crystal, symmetry, theory, result
monoclinic HfSiSe₃S₂, "P2/c, #13", ML-hybrid DFT (HSE06), electronic permittivity 6.46
monoclinic Ga₃WN₅, "Pc, #7", ML-hybrid DFT (HSE06), electronic permittivity 5.78
Cu2MnTi2O8, C2, ML-PBEsol+U, electronic permittivity 7.50
orthorhombic K₂NaMnO₄, "Fddd, #70", "ML-HSE06, on the structure from r2SCAN+U", electronic permittivity 2.77
monoclinic Ba₄Ca₃La₄Al₆S₁₂O₁₀, "P2₁/c, #14", ML-DFT (r2SCAN), electronic permittivity by r2SCAN 4.42
rhombohedral RbTlTeSe, "R3̄m, #166", ML-r2SCANh, electronic permittivity 6.87
Sn(OH)N, C2/m, ML-DFT (r2SCAN), electronic permittivity by r2SCAN 4.05
monoclinic CaNaIn₂Te₃, "Cm, #8", ML-hybrid DFT (HSE06), electronic permittivity 8.9
triclinic Cs₂In₃Ga₁₁Se₃O₁₉, "P1̄, #2", ML-DFT (r2SCAN), electronic permittivity by r2SCAN 3.64
orthorhombic CsTlCaO₃, "Cmcm, #63", ML-PBEsol+U, electronic permittivity 4.38
cubic BeGa₄S₇, "P4̄3m, #215", ML-r2SCAN and r2SCAN+rVV10, electronic permittivity 5.58
Rb6Zn3Mo7O28, Cmm2, ML-hybrid DFT (HSE06), electronic permittivity 2.61
monoclinic ordered Hf₁.₅Ti₀.₅Fe₃AgO₉, "P2₁/c, #14", ML-hybrid DFT (HSE06), electronic permittivity 5.00
tetragonal K₂PdSi₅S₁₂, "P4/n, #85", ML-DFT (r2SCAN), electronic permittivity by r2SCAN 4.29
triclinic BaAg₂SiTeSe₃, "P1, #1", ML-hybrid DFT (HSE06), electronic permittivity 6.64
tetragonal BaCuGe₄O₁₀, "P4/ncc, #130", ML-hybrid DFT (HSE06), electronic permittivity 2.96